| formula | symmetry | system | method | remark | result |
|---|---|---|---|---|---|
| In4SeS3 | Pm | - | ML-r2SCAN | - | B_0 24.4 GPa |
| NaZnAl2N3 | Pbca, no. 61 | antisite Zn on the N sublattice | ML-r²SCAN with HSE06 band edges | further charges may be stable | (0/-) acceptor level above the valence band 2.78 eV |
| Lu16O15Se8S | Cm, no. 8 | - | ML-r²SCAN+U, with HSE06's ε∞ | - | total (electronic + ionic) dielectric constant 16.0 |
| Y2BiO2 | I4/mmm, no. 139 | - | ML-r²SCAN+rVV10 | - | modulus of rigidity 38.3 GPa |
| monolayer ZrSe3 on Cu3Au(111) | - | - | ML-r²SCAN+rVV10 | - | unrelaxed work of separation W_sep 1.33 J m-2 |
| amorphous Fe52W27Co9Ti12 | - | - | ML-r2SCAN | a learned potential made the glass | density 11.15 g/cm^3 |
| Mn3Ag2Pb2I8Cl4 | P-1, no. 2 | - | ML-r²SCAN+U | - | B_0 16.4 GPa |
| LiTcO4 | P321, no. 150 | (01-11) surface | ML-r2SCAN | - | γ_surf 0.17 J m-2 |
| GeSe | R3m, no. 160 | - | ML-r²SCAN+rVV10 | without LO-TO splitting | highest-frequency Γ mode without LO–TO splitting 195 cm⁻¹ |
| BaCO3(101) (Pnma)/GaN(11-20) (P6_3mc) junction, lattice match 2 | - | - | ML-r²SCAN+rVV10 with HSE06 band edges | - | valence band lineup (BaCO3 measured from GaN) -1.54 eV |
| CeSi6HfO16 | F-43m | - | ML-r2SCAN | without LO-TO splitting | highest-frequency Γ mode without LO–TO splitting 1215 cm⁻¹ |
| Rb4ZrNbF12 | P-1, no. 2 | - | ML-r2SCAN | - | CBM effective mass 33 m_e |
| Cs2WS4 | Pnma, no. 62 | (001) surface, from the bulk band edges | ML-r²SCAN+rVV10 | - | ionization energy 5.23 eV |
| Li4ThAg2Se2S3 | Pmna, no. 53 | - | ML-r2SCAN | - | clamped-ion permittivity ε_∞ computed with the r2SCAN functional 5.71 |
| SiO2–TiO2 glass (67 mol% SiO2, 33 mol% TiO2) | - | - | ML-r²SCAN+rVV10 | a learned potential made the glass | Young's modulus E 64 GPa |
| NiZn4In7Sn4As16 | I-4, no. 82 | - | ML-HSE06 | - | predicted bandgap energy 0.00 eV |